A fitted model's guesses (not simulated directly)

SnTiCa2Si2O10 (space group #2), molybdenum substituting for tin (Mo_{Sn})
functional: ML-r2SCAN with HSE06 band edges
remark: further charges may be stable
transition level above valence band (0/-1): 4.17 eV

(111)-oriented IrRh8Ru2V surface (space group #25)
functional: an ML model of the study of adsorption in HSE06+D4 (starting from r2SCAN's structures)
adsorption energy of Cl by HSE06+D4: -1.90 eV

Al2Ba3 (space group #148), barium vacancy hopping, path: the easiest
functional: ML-r2SCAN on a learned potential's paths
migration barrier: 0.39 eV

germanium carbide (GeC) (space group #186), arsenic substituting for carbon (As_{C}), at the allowed chemical potentials that minimize its formation energy
functional: ML-r2SCAN with HSE06 band edges
remark: further charges may be stable
formation energy with Fermi level in mid gap: 2.58 eV

Mg3Pt6HgGa2 (space group I4/mmm), (001) surface
functional: an ML model of the study of adsorption in HSE06 (starting from r2SCAN's structures)
adsorption energy of COOH by HSE06: -0.26 eV

LiBi6 (space group P6/mmm)
functional: ML-DFT (r2SCAN)
resistivity at 300 K: 67 μΩ cm

Au4Pd4NiTa (space group #65)
functional: ML-DFT (r2SCAN)
shear modulus: 48.7 GPa

Ca3Ge3Si (space group C2/m)
functional: ML-DFT (r2SCAN)
formation energy: -0.59 eV/atom

ML Sb2Te3 supported on Ti2CCl2
functional: ML-r2SCAN+rVV10 with HSE06 band edges
remark: this method failed a lab check
electron barrier: 0.23 eV

Ga3SnS6 (space group #10)
functional: ML-r2SCAN+U
formation energy: -0.68 eV/atom

CaLaCrTiO6 (space group P21)
functional: ML-r2SCAN+U
hole mass: 5.8 m_e

amorphous As5Se25Si6Te64
functional: ML-DFT (r2SCAN)
remark: a learned potential made the glass
static dielectric constant: 24.9

amorphous Si0.56Mg0.22Hf0.13La0.09O1.735
functional: ML-r2SCAN with HSE06's shift
remark: a learned potential made the glass; this method failed a lab check
predicted Tauc gap: 6.42 eV

Pt3In contact to Ge(111)
functional: ML-r2SCAN with HSE06 band edges
remark: this method failed a lab check
electron barrier: 0.73 eV

BeBa2Se3 (space group #62), neutral selenium vacancy (V_{Se}), selenium-rich environment
functional: ML-r2SCAN+rVV10
formation energy: 4.21 eV

(011)-oriented PtRuNiV surface (space group #47)
functional: ML-DFT-PBEsol
surface energy: 2.86 J/m2